Machine-learning estimates, not calculations

ML-r2SCAN run on Ir (space group Fm-3m), B hopping via vacancies, fcc, on Ir's site, paired with a vacancy of Ir finished: migration enthalpy = 1.63 eV
ML-estimated r2SCAN run on BeO (space group P63mc), Cr_int in charge state +2, wurtzite finished: long-range migration barrier = 1.64 eV
surrogate r2SCAN run on TaC (space group Fm-3m), vacancy-mediated Cd_C (V_C partner), rock-salt finished: migration barrier = 4.11 eV
estimated r2SCAN run on α-quartz SiO2, I_i, q = +1 finished: kinetic barrier to long-range diffusion = 0.47 eV
ML-predicted r2SCAN run on Y2O3, Cl on interstitial sites in charge state +1, bixbyite finished: long-range migration barrier = 1.64 eV
estimated HSE06 run on zinc-blende CdTe, F_Te-V_Te pair in charge state -1 finished: migration enthalpy = 1.8 eV
ML-predicted HSE06 run on Al2O3 (space group R-3c), Ta_Al–V_Al complex with charge -1, corundum finished: kinetic barrier to long-range diffusion = 2.82 eV
surrogate r2SCAN run on YF3 (space group Pnma), Cu migration by the interstitial mechanism, orthorhombic, charge 0 finished: long-range migration barrier = 0.65 eV